Machine-learning estimates for materials that may not exist (not calculations):

Zr10Pt2Se5N3 (space group Cmcm) | ML-r2SCAN | K0 145 GPa
TlInS2(0001) (P63/mmc) deposited on WSe2(0001) (P63/mmc), fit 2 | ML-r²SCAN+rVV10 with HSE06 band edges | valence band lineup (TlInS2 measured from WSe2) 0.78 eV
amorphous Al37Mg31B21Si11 oxide | ML-r2SCAN (remark: a learned potential made the glass) | zero-frequency dielectric constant 7.21
Sn–Zn–Ge–O glass (20.1 at.% Sn, 9.5 at.% Zn, 6.9 at.% Ge and 63.5 at.% O) | ML-r2SCAN (remark: a learned potential made the glass) | zero-frequency dielectric constant 13.5